BaV2P4O14 [Pmc2_1] was studied in ML-r2SCAN+U and HSE06, where its electronic permittivity equals 2.87.
A neutral Hf vacancy in Hf4CN3 [Cmmm] (Hf-rich) was studied in ML-r2SCAN, where its defect formation energy equals 2.98 eV.
intermetallic Sr3Ag2In9 [Immm] was studied in ML-r2SCAN, where its plasma frequency equals 3.73 eV.
HfIr3/AlGaN2(000-1) was studied in ML-r2SCAN, where its interface energy equals 1.75 J/m².
Within ML-HSE06 with spin–orbit coupling, the Cd0.0625Mg0.9375Se0.9375Te0.0625/GaAsSb (Sb fraction 0.125) interface, strained to Hg0.6875Zn0.3125Se (001) (remark: this method failed a lab check) is found to have an electron barrier from the first layer into the second of -0.81 eV.
Within ML-r2SCAN with HSE06 band edges, a Cr_Zn center in zinc beryllium sulfide (Zn3BeS4) [I-42m] (remark: further charges may be stable) is found to have a transition level above valence band (0/-1) of 2.81 eV.
the Co(0001)/Li-terminated γ-LiAlO2-structured LiAlO2(101) interface was studied in ML-r2SCAN+rVV10 with HSE06 band edges, where its electron barrier equals 2.64 eV.
Within ML-r2SCAN, copper cobalt tin sulfide (Cu2CoSn3S8) [R-3m] is found to have an estimated band gap of 0.06 eV.
Within ML-r2SCAN, radium osmium oxide (Ra2OsO6) [Fm-3m] is found to have a mean electron mass of 1.12 m_e.
Within ML-r2SCAN+rVV10, the CuZn(110)/FeB-structured TiSi(110) interface (remark: this method failed a lab check) is found to have a work of separation of 2.53 J/m².
A (010) slab of Fe3Th4Y3Te2O15 [Pna2_1] was studied in ML-r2SCAN, where its surface energy equals 0.94 J/m2.
Within ML-r2SCAN, a (001) slab of intermetallic La3CuAg [C2/m] is found to have an adsorption energy of H by r2SCAN of -0.89 eV.
A P_S center in yttrium manganese aluminum sulfide (YMnAlS4) [Imma] (growth conditions giving the lowest defect formation energy) was studied in ML-r2SCAN+rVV10 with HSE06 band edges (remark: further charges may be stable), where its formation energy with Fermi level in mid gap equals 1.40 eV.
amorphous Ga–As–Se (12 at.% Ga, 42 at.% As and 46 at.% Se) was studied in ML-r2SCAN+D3 (remark: a learned potential made the glass), where its formation energy equals -0.14 eV/atom.
Within ML-r2SCAN, hafnium tungsten carbide (Hf15WC16) [R-3m] is found to have a bulk modulus of 257 GPa.
Within ML-r2SCAN+rVV10, intermetallic TiTa6Mo5 [Cmmm] is found to have a bulk modulus of 227 GPa.
CuPd(110) on Hf-ended SrHfO3(010) (orthorhombic perovskite structure) was studied in ML-r2SCAN+rVV10 with HSE06 band edges, where its electron barrier equals 2.94 eV.
Within ML-HSE06 with spin–orbit coupling, the In0.1875Al0.0625Ga0.75N/AlGaN (Al fraction 0.9375) interface, strained to Al0.75Ga0.25N (0001) (remark: this method failed a lab check) is found to have an electron barrier from the first layer into the second of 1.72 eV.
Within ML-r2SCAN, amorphous Fe83B5Si12 (remark: a learned potential made the glass) is found to have a formation energy of 0.00 eV/atom.
Within an ML model of the study of a defect (r2SCAN, against HSE06's band edges, with one trapped carrier's self-interaction removed), an Al_Ca center in calcium plutonium oxide (Ca2PuO4) [Pbam] (remark: further charges may be stable) is found to have a defect's formation energy in mid-gap, under the growth that favours it of 0.78 eV.
Within ML-r2SCAN+rVV10, amorphous Si0.684C0.316:H (5 at.% H, ρ = 2.470 g/cm³) (remark: a learned potential made the glass) is found to have a Young's modulus of 163 GPa.
Ti on Tl's site in Ag2Tl2Se3O [C2] was studied in ML-r2SCAN+rVV10 with HSE06 band edges (remark: further charges may be stable), where its transition level above valence band (+1/0) equals 0.37 eV.
Within ML-r2SCAN+rVV10, amorphous As44Ge28Se28 (remark: a learned potential made the glass) is found to have a Young's modulus of 30.6 GPa.
Within ML-r2SCAN+rVV10, the Na(100)/WSi2(101) interface (remark: this method failed a lab check) is found to have a work of separation of 1.45 J/m².
TlW3Te3 [P63/m] was studied in ML-r2SCAN+rVV10, where its shear modulus equals 25.9 GPa.
Within ML-r2SCAN+U, Ni2ZnHf4SrO12 [Cmcm] (absolute temperature 300 K) is found to have an isotopically pure lattice thermal conductivity of 3.5 W/(m K).
Within ML-r2SCAN, a (110) slab of magnesium niobium nitride (Mg2NbN3) [Cmc2_1] (from the bulk band edges) is found to have an ionization energy of 4.85 eV.
Within ML-r2SCAN+rVV10, lithium yttrium magnesium phosphide (Li4YMgP3) [R3m] is found to have a mean lattice thermal conductivity with one isotope of each element at 300 K by the Boltzmann equation in r2SCAN of 3.7 W/(m K).
Ba in Ag at 450 K was studied in ML-r2SCAN, where its free energy of segregation to grain boundaries equals -1.43 eV.
Within ML-r2SCAN, cesium zirconium selenide (Cs2ZrSe3) [C2/m] (remark: without LO-TO splitting) is found to have a top optical phonon of 241 cm-1.
Si9Fe4O24 [Cm] was studied in ML-r2SCAN+U, where its hole mass equals 11.0 m_e.
A (10-10) slab of BRhGa [P6_3/mmc] was studied in ML-r2SCAN, where its surface energy equals 1.17 J/m2.